Rough figures, taken from calculations and perturbed at random

compound	case	functional	migration barrier (along [1 0 1]) [eV]
monoclinic ZrO2	mobile interstitial Sn carrying total charge 0	approximate r2SCAN	1.99